Predictions of a model fitted to DFT for possibly hypothetical materials.

Ti8SnGeSb (F-43m)
functional: ML-r2SCAN meta-GGA
predicted band gap: 0.00 eV

AuCd2TlS4 (P2, #3)
functional: ML-r2SCAN meta-GGA
remark: without LO-TO splitting
top optical phonon: 344 cm-1

AlZnNbSi (Imm2, #44)
functional: ML-DFT (PBEsol)
phonon-limited resistivity at 300 K: 21.3 μΩ cm

Ru(0001) on Li2SiO3(100) (lithium metasilicate structure)
functional: ML-r2SCAN+rVV10 with HSE06 band edges
electron barrier: 3.27 eV

BaV2F8 (C2/m)
functional: ML-HSE06 hybrid DFT
predicted band gap: 3.49 eV

AlAsSb (75% Sb)/InAlP (93.75% In) interface, (110) orientation, at the in-plane lattice constant of InP
functional: ML-HSE06 with spin–orbit coupling
remark: this method failed a lab check
hole barrier from the first layer into the second: 0.77 eV

K2Pt(111) [Fm-3m] on a cesium sulfide (101) [Pnma] substrate
functional: ML-r2SCAN+rVV10 with HSE06 band edges
valence offset (film less substrate): 0.47 eV

Ga2Zn2MgY (P-3m1, #164)
functional: ML-r2SCAN meta-GGA
predicted band gap: 0.00 eV

ScBaF5 (Immm, #71)
functional: ML-r2SCAN+D4
predicted band gap: 7.15 eV

GeTeO5 (C2/c, #15)
functional: ML-HSE06 hybrid DFT
predicted band gap: 3.59 eV

Ga2YLaO6 (I-4, #82), (213) face
functional: ML-r2SCAN meta-GGA
surface energy: 1.36 J/m2

TlMn2K3Si2P12 (Ibam, #72), P vacancy, under the most favorable growth conditions for the defect
functional: ML-r2SCAN+rVV10 with HSE06 band edges
remark: further charges may be stable
formation energy with Fermi level in mid gap: 1.53 eV

amorphous Ge11As5Se58S26
functional: an ML model of a learned potential
density: 3.51 g/cm³

La (P63/mmc), dilute Mg solute
functional: ML-r2SCAN meta-GGA
heat of solution from its element: -0.10 eV

Si0.125Ge0.875/In0.375Ga0.625P on Si0.59375Ge0.40625(001)
functional: ML-HSE06 with spin–orbit coupling
remark: this method failed a lab check
electron barrier from the first layer into the second: 0.13 eV

ScGa2 contact on gallium antimonide (110)
functional: ML-r2SCAN meta-GGA
interface energy: 0.65 J/m²